formula	functional	remark	energy of formation [eV per atom]
amorphous GaSiAsSbTe (atomic ratio Ga:Si:As:Sb:Te = 14:17:9:26:34)	ML-r²SCAN+D3	a learned potential made the glass	-0.04